Machine-learning estimates, not calculations

compound & theory & remark & ideal work of separation (W$_{sep}$) [J m⁻²] \\
\hline
rock-salt ThSe(100) deposited on orthorhombic CuSbS$_2$(001) & estimated r2SCAN+rVV10 & this method failed a lab check: work of separation & 2.01 \\
Cmcm VB(010) on Cmcm ZrSi2(021) & estimated r2SCAN+rVV10 & - & 4.24 \\
tetragonal NbP(001) deposited on rhombohedral Th$_3$N$_4$(0001) & estimated r2SCAN+rVV10 & this method failed a lab check: work of separation & 3.1 \\
cubic CaS(100) deposited on tetragonal Pb$_2$ZrTiO$_6$(100) [perovskite (110)] & estimated r2SCAN+rVV10 & - & 0.94 \\
I4/mcm Ta2Ni(110) on Fddd TiGe2(010) & estimated r2SCAN+rVV10 & - & 4.44 \\
cubic PbTiO$_3$(100) deposited on tetragonal PbClF(001) & estimated r2SCAN+rVV10 & - & 0.84 \\
α-Ga(100) deposited on hexagonal Re(10$\bar{1}$0) & estimated r2SCAN+rVV10 & - & 3.36 \\
P21/m TaSe3(10-1) on P213 RhSi(100) & estimated r2SCAN+rVV10 & - & 0.56 \\